Predictions of a model fitted to DFT for materials that may not exist (not calculations):

ML-r²SCAN+rVV10 with HSE06 band edges predicts that platinum dioxide (100) on a RuGe(110) substrate has a valence-band edge of the film above that of the substrate of -0.9 eV.
ML-r²SCAN+rVV10 with HSE06 band edges gives cesium fluoride (110) on a silica(001) (P4_12_12) substrate a valence-band edge of the film above that of the substrate of 1.6 eV.
ML-r²SCAN+rVV10 with HSE06 band edges predicts that hexagonal silicon nitride (10-10) on a La2TiO5(001) substrate has a valence-band edge of the film above that of the substrate of 1.6 eV.
ML-r²SCAN+rVV10 with HSE06 band edges gives Sr2GeSe4(010) on a MgTe2O5(001) substrate a valence-band edge of the film above that of the substrate of 0.3 eV.